Surrogate-model predictions

4H-SiC in P63mc, Mg on Si's site next to Si on C's site | estimated HSE06 (remark: shallow levels aren't counted) | transition level above valence band (+2/0) 0.92 eV